Surrogate-model predictions

SiC [P63mc], Zr migration by the vacancy mechanism, 4H, on Si's site, paired with a vacancy of Si, charge +2 by surrogate HSE06 -> energy barrier for diffusion (excluding formation) 5.8 eV
CaF2, Cl on the F site paired with a F vacancy [+1], fluorite-type by estimated HSE06 -> migration barrier 1.75 eV
ZnSe [F-43m], interstitial germanium diffusion, zinc-blende, charge 0 by estimated r2SCAN -> long-range migration barrier 0.59 eV
ZnTe [F-43m], diffusing Ta interstitials, q = +3, zinc-blende by surrogate r2SCAN -> activation energy for migration 1.44 eV